Rb2Au2CdBi2 (C2/m) / ML-r2SCANh / enthalpy of formation: -0.36 eV/atom